Surrogate-model predictions

At the ML-estimated r2SCAN+rVV10 level, cubic Li(100) deposited on cubic VFeSb(110) (remark: this method failed a lab check: work of separation) shows an ideal work of separation of 1.93 J/m².

At the ML-estimated r2SCAN+rVV10 level, hexagonal TaSi2(0001) deposited on tetragonal K2MgH4(001) (remark: this method failed a lab check: work of separation) shows an ideal work of separation of 1.03 J/m².

According to ML-estimated r2SCAN+rVV10, hexagonal LaCu2(0001) deposited on cubic NbN(100) has an ideal work of separation of 2.03 J/m².

According to ML-estimated r2SCAN+rVV10, cubic PdCu3(100) deposited on tetragonal VNi3(001) has an ideal work of separation of 5.02 J/m².

At the ML-estimated r2SCAN+rVV10 level, tetragonal MgGeP2(001) deposited on cubic MgRh2O4(100) shows an ideal work of separation of 3.47 J/m².

At the ML-estimated r2SCAN+rVV10 level, P4/mmm FePd(001) on Pm-3m ZrRh3(110) shows an ideal work of separation of 5.03 J/m².

At the ML-estimated r2SCAN+rVV10 level, Pa-3 PdAs2(100) on I4/mmm K2HgO2(001) (remark: this method failed a lab check: work of separation) shows an ideal work of separation of 0.38 J/m².

At the ML-estimated r2SCAN+rVV10 level, trigonal Ti3O(0001) deposited on orthorhombic AuSn4(001) shows an ideal work of separation of 2.81 J/m².

At the ML-estimated r2SCAN+rVV10 level, F-43m GaSb(110) on P21/m HfS3(001) shows an ideal work of separation of 0.22 J/m².

At the ML-estimated r2SCAN+rVV10 level, cubic Rb2O(111) deposited on orthorhombic BaZnOS(011) shows an ideal work of separation of 0.64 J/m².

According to ML-estimated r2SCAN+rVV10, R-3m Sb(0001) on C2/m In2Ge2O7(010) (remark: this method failed a lab check: work of separation) has an ideal work of separation of 0.61 J/m².

According to ML-estimated r2SCAN+rVV10, orthorhombic ZrGe(010) deposited on orthorhombic ZnGeN2(010) (remark: this method failed a lab check: work of separation) has an ideal work of separation of 2.25 J/m².

According to ML-estimated r2SCAN+rVV10, Fd-3m HfMo2(110) on Ibam Ba2ZnBi2(010) (remark: this method failed a lab check: work of separation) has an ideal work of separation of 1.51 J/m².

At the ML-estimated r2SCAN+rVV10 level, hexagonal Nb2GaC(0001) deposited on cubic YbPd(111) shows an ideal work of separation of 3.46 J/m².

According to ML-estimated r2SCAN+rVV10, monoclinic MoTe2(001) deposited on orthorhombic AgCd2GaS4(110) (remark: this method failed a lab check: work of separation) has an ideal work of separation of 0.27 J/m².

According to ML-estimated r2SCAN+rVV10, orthorhombic Ca3SiO(001) deposited on cubic SiGe(110) has an ideal work of separation of 1.69 J/m².

According to ML-estimated r2SCAN+rVV10, cubic ZrW2(111) deposited on tetragonal La2Pd2O5(110) (remark: this method failed a lab check: work of separation) has an ideal work of separation of 4.18 J/m².

According to ML-estimated r2SCAN+rVV10, orthorhombic ThS2(001) deposited on SnSe(100) (Pnma) has an ideal work of separation of 0.54 J/m².

At the ML-estimated r2SCAN+rVV10 level, cubic Ta(100) deposited on monoclinic La2SiO5(100) (remark: this method failed a lab check: work of separation) shows an ideal work of separation of 1.67 J/m².

At the ML-estimated r2SCAN+rVV10 level, orthorhombic ZrSi2(001) deposited on cubic ThN(111) shows an ideal work of separation of 2.69 J/m².

At the ML-estimated r2SCAN+rVV10 level, hexagonal HfB2(11-20) deposited on orthorhombic Ti9Se2(010) shows an ideal work of separation of 2.97 J/m².

At the ML-estimated r2SCAN+rVV10 level, Fm-3m Li2Se(110) on Aea2 Si2CN4(100) shows an ideal work of separation of 0.81 J/m².

At the ML-estimated r2SCAN+rVV10 level, cubic ScAl3(111) deposited on rhombohedral PdCoO2(0001) shows an ideal work of separation of 5.73 J/m².

At the ML-estimated r2SCAN+rVV10 level, orthorhombic NiSi(111) deposited on hexagonal Er(10-11) shows an ideal work of separation of 3.76 J/m².